Estimates for ideal, clean interfaces

Within ML-predicted r2SCAN+rVV10, P21/m TaSe3(10-1) on P-3m1 SrZn2As2(0001) (remark: this method failed a lab check: work of separation) is found to have an ideal work of separation of 0.33 J/m².

hexagonal Ti2AlC(0001) grown on hexagonal CdS(0001)A was studied in ML-predicted r2SCAN+rVV10 (remark: this method failed a lab check: work of separation), where its ideal work of separation equals 3.59 J/m².